Values estimated by a neural network for real and hypothetical materials (not first-principles results).

In₀.₆₈₇₅Ga₀.₃₁₂₅As₀.₇₅P₀.₂₅/InAs interface, coherently strained to (001)-oriented GaAs by ML-HSE06+SOC (remark: this method failed a lab check) -> hole barrier from the first layer into the second -0.23 eV
AlAs₀.₃₁₂₅P₀.₆₈₇₅/AlP interface, coherently strained to (110)-oriented GaAs by ML-HSE06+SOC (remark: this method failed a lab check) -> hole barrier from the first layer into the second 0.14 eV
MgSe₀.₉₃₇₅Te₀.₀₆₂₅/Al₀.₈₇₅Ga₀.₁₂₅As₀.₅Sb₀.₅ interface, coherently strained to (001)-oriented Zn₀.₈₁₂₅Mg₀.₁₈₇₅Te by ML-HSE06+SOC (remark: this method failed a lab check) -> hole barrier from the first layer into the second -1.71 eV
Si₀.₃₇₅Ge₀.₆₂₅/GaAs interface, coherently strained to (110)-oriented Ge by ML-HSE06+SOC (remark: this method failed a lab check) -> hole barrier from the first layer into the second 0.34 eV
Al0.125Ga0.875As/In0.0625Al0.9375P on InP(110) by ML-HSE06+SOC (remark: this method failed a lab check) -> hole barrier from the first layer into the second 0.70 eV
Si0.6875Ge0.3125/Si0.875Ge0.125 on Ge(001) by ML-HSE06+SOC (remark: this method failed a lab check) -> hole barrier from the first layer into the second 0.08 eV
InP/Al₀.₁₈₇₅Ga₀.₈₁₂₅As₀.₅₆₂₅Sb₀.₄₃₇₅ interface, coherently strained to (001)-oriented InP by ML-HSE06+SOC (remark: this method failed a lab check) -> hole barrier from the first layer into the second -0.72 eV
GaAs₀.₆₂₅P₀.₃₇₅/In₀.₃₇₅Al₀.₆₂₅As₀.₆₈₇₅P₀.₃₁₂₅ interface, coherently strained to (001)-oriented InP by ML-HSE06+SOC (remark: this method failed a lab check) -> hole barrier from the first layer into the second 0.47 eV
In0.375Al0.125Ga0.5As0.8125P0.1875/In0.6875Ga0.3125As0.5P0.5 on InP(001) by ML-HSE06+SOC (remark: this method failed a lab check) -> hole barrier from the first layer into the second 0.12 eV
CdS₀.₁₈₇₅Se₀.₈₁₂₅/Hg₀.₁₂₅Cd₀.₈₁₂₅Mg₀.₀₆₂₅Se interface, coherently strained to (001)-oriented GaAs₀.₄₃₇₅Sb₀.₅₆₂₅ by ML-HSE06+SOC (remark: this method failed a lab check) -> hole barrier from the first layer into the second -0.13 eV
Ge/Si0.71875Ge0.28125 on In0.5Al0.5P(001) by ML-HSE06+SOC (remark: this method failed a lab check) -> hole barrier from the first layer into the second 0.48 eV
In0.75Ga0.25As0.8125Sb0.1875/CdS0.25Se0.6875Te0.0625 on InAs(001) by ML-HSE06+SOC (remark: this method failed a lab check) -> hole barrier from the first layer into the second 0.94 eV
Al₀.₇₅Ga₀.₂₅Sb/AlAs₀.₁₂₅Sb₀.₈₇₅ interface, coherently strained to (001)-oriented In₀.₆₂₅Al₀.₃₇₅As by ML-HSE06+SOC (remark: this method failed a lab check) -> hole barrier from the first layer into the second 0.22 eV
Si₀.₅₉₃₇₅Ge₀.₄₀₆₂₅/Si₀.₁₈₇₅Ge₀.₆₈₇₅Sn₀.₁₂₅ interface, coherently strained to (001)-oriented Si₀.₁₈₇₅Ge₀.₈₁₂₅ by ML-HSE06+SOC (remark: this method failed a lab check) -> hole barrier from the first layer into the second -0.51 eV
GaAs/In₀.₀₆₂₅Al₀.₈₇₅Ga₀.₀₆₂₅As interface, coherently strained to (110)-oriented In₀.₄₉Ga₀.₅₁As by ML-HSE06+SOC (remark: this method failed a lab check) -> hole barrier from the first layer into the second 0.48 eV
In₀.₄₃₇₅Ga₀.₅₆₂₅As/In₀.₅₆₂₅Al₀.₄₃₇₅As interface, coherently strained to (110)-oriented InP by ML-HSE06+SOC (remark: this method failed a lab check) -> hole barrier from the first layer into the second 0.23 eV
GaP₀.₈₁₂₅Sb₀.₁₈₇₅/InP interface, coherently strained to (110)-oriented In₀.₁₈₇₅Al₀.₅₆₂₅Ga₀.₂₅As by ML-HSE06+SOC (remark: this method failed a lab check) -> hole barrier from the first layer into the second 0.33 eV
In₀.₁₂₅Al₀.₄₃₇₅Ga₀.₄₃₇₅N/Mg₀.₃₁₂₅Zn₀.₆₈₇₅O interface, coherently strained to (0001)-oriented GaN by ML-HSE06+SOC (remark: this method failed a lab check) -> hole barrier from the first layer into the second 0.04 eV
In₀.₈₁₂₅Ga₀.₁₈₇₅As/GaP₀.₅Sb₀.₅ interface, coherently strained to (001)-oriented GaAs by ML-HSE06+SOC (remark: this method failed a lab check) -> hole barrier from the first layer into the second -0.10 eV
ZnTe/In₀.₀₆₂₅Al₀.₀₆₂₅Ga₀.₈₇₅Sb interface, coherently strained to (001)-oriented GaSb by ML-HSE06+SOC (remark: this method failed a lab check) -> hole barrier from the first layer into the second -0.72 eV
Si₀.₃₄₃₇₅Ge₀.₆₅₆₂₅/Si₀.₀₃₁₂₅Ge₀.₉₆₈₇₅ interface, coherently strained to (110)-oriented AlAs by ML-HSE06+SOC (remark: this method failed a lab check) -> hole barrier from the first layer into the second -0.21 eV
Ge/Si₀.₁₂₅Ge₀.₈₇₅ interface, coherently strained to (001)-oriented Si by ML-HSE06+SOC (remark: this method failed a lab check) -> hole barrier from the first layer into the second 0.14 eV
Si₀.₅₉₃₇₅Ge₀.₃₁₂₅Sn₀.₀₉₃₇₅/Ti interface, coherently strained to (001)-oriented Si₀.₆₈₇₅Ge₀.₃₁₂₅ by ML-HSE06+SOC (remark: this method failed a lab check) -> hole barrier from the first layer into the second 0.88 eV
Al0.625Ga0.375As/Si0.4375Ge0.5625 on GaAs(001) by ML-HSE06+SOC (remark: this method failed a lab check) -> hole barrier from the first layer into the second -0.63 eV